# Machine-learning estimates (not first-principles results)

formula; space group; functional; m_e* along c [m_e]
Ba10N5BrF4; R-3m; ML-r²SCAN; 1.05